At the ML model of the study of adsorption in HSE06+D4 (starting from r2SCAN+rVV10's structures) level, a (1 1 0)-oriented CdSiAs₂ surface (#122) shows an energy of adsorption of oxygen from D4-corrected HSE06 of 0.11 eV.

According to an ML model of a dielectric-dependent hybrid + SOC, the interface of KNbO₃ with NaTaO₃, pseudomorphic on KTaO₃(001) (remark: this method failed a lab check) has a ΔE_c (second layer relative to the first layer) of 0.98 eV.

At the ML-r2SCAN+rVV10 level, glassy Hf₀.₇₄Al₀.₂₆O₀.₇₄₈N₀.₇₄₈ (remark: a learned potential made the glass) shows a Young modulus of 168 GPa.

According to ML-DFT-r2SCAN, a dilute Te solute in fcc Pt has a ΔH_sol (elemental solute reference) of 0.65 eV.

At the ML-r2SCAN+rVV10 level, Zn(0001) on NiGe(011) (MnP structure) (remark: this method failed a lab check) shows a W_sep of 1.55 J/m².

According to ML-DFT-r2SCAN, the Y₃Au₂–ZnO(0001̄) interface has an interfacial energy of -5.18 J/m².

According to ML-DFT-r2SCAN, TmNiSn (P1) has an electrical resistivity at 300 K of 58 μΩ cm.

According to ML-r2SCAN+U, CoHfO3 (R-3) (remark: without LO-TO splitting) has a highest Γ-point phonon frequency of 677 cm⁻¹.

At the ML-DFT-r2SCAN level, a neutral C vacancy in Pt3Re2C4 (P63/mmc) (C-rich) shows an energy of formation of 1.16 eV.

According to an ML model of a dielectric-dependent hybrid + SOC, the interface of NaNbO₃ with SrTiO₃, pseudomorphic on SrHf₀.₂₅Ti₀.₇₅O₃(001) (remark: this method failed a lab check) has a ΔE_v (first layer relative to the second layer) of -0.27 eV.

At the ML-DFT-r2SCAN level, glassy 52.5TiO₂-26.8SrO-11.7Nb₂O₅-8.9ZrO₂ (mol%) (remark: a learned potential made the glass) shows a static k value of 22.2.

According to ML-r2SCAN+rVV10, Ga₂Ge₄O₁₁ (#1) has an E_f of -1.87 eV atom⁻¹.

According to ML-r2SCAN+U, Mn₁₅ZnCrMo₂O₃₇ (#12) has an estimated E_gap of 0.74 eV.

At the ML-r2SCAN+rVV10 level, a (0001)-oriented LiHf₂S₄ surface (#166) shows a surface energy σ of 0.26 J/m².

At the ML-r2SCAN and HSE06 level, NaBaSr₄GeSe₅ (#38) shows a high-frequency dielectric constant ε_∞ of 5.11.

At the ML-DFT-HSE06 level, Ni(SeCN)₂ (#15) shows a high-frequency dielectric constant ε_∞ of 4.41.

According to ML-r2SCAN+rVV10, glassy 80P₂O₅-20La₂O₃ (mol%) (remark: a learned potential made the glass) has a volumetric mass density of 3.28 g/cc.

At the ML-DFT-r2SCAN level, Sc and Mg on each other's sites in Sc3Mg2 (P21/c) (charge: 0) shows a formation energy of a close antisite pair of 0.45 eV.

According to ML-r2SCAN+rVV10, cubic Au(111)/hexagonal GaN(101̄0), coincidence cell 2 (remark: this method failed a lab check) has a W_sep of 1.62 J/m².

According to ML-DFT-r2SCAN, Nb₂Mg₃Ru (#123) has a shear modulus of 47.4 GPa.

According to ML-r2SCAN with HSE06's shift, amorphous La52Al29Hf19 oxynitride with 48% N (remark: a learned potential made the glass; this method failed a lab check) has an estimated E_Tauc of 3.26 eV.

At the ML-DFT-r2SCAN level, Rh₃IrP₄Te₄ (#146) shows an estimated E_gap of 0.88 eV.

According to ML-r2SCAN and HSE06, SrGeIrO₆ (#163) has a high-frequency dielectric constant ε_∞ of 5.00.

According to ML-DFT-r2SCAN, LuSc₅CoAsC₄ (#11) (remark: without LO-TO splitting) has a highest Γ-point phonon frequency of 675 cm⁻¹.